Estimates, from a fitted model

Table. ML-estimated band gap [eV].
Sr2Cd2GeSe6 = 2.28
LiC₁.₆N₀.₄O₂ = 3.60
AlGaS3 = 3.40
In₃Ba₂Te₃AsS₅ = 1.91
CdLa₂O₄ = 3.93
Cs₂CuBr₁.₀₁Cl₂.₉₉ (I4/mmm) = 1.95
MgCd₁.₂Be₀.₈N₂ = 2.01
Ge₀.₃Pb₀.₇Se₀.₉S₀.₁ = 0.60
Zn₀.₈₅S₀.₈Ga₀.₂P₀.₁₅ = 2.71
K2HfBr6 (Fm-3m) = 3.87
Pb₃Sn₁.₁₂In₁.₈₈Se₈ = 0.92
V₂FeKO₇ (P2/c) = 1.70
TlBi(PTe3)2 = 0.54
MoLu₂O₆ = 3.13
Mn₂NaYO₃Br₂ = 3.62
Li₀.₈Ag₀.₂ScSi₂O₆ = 5.45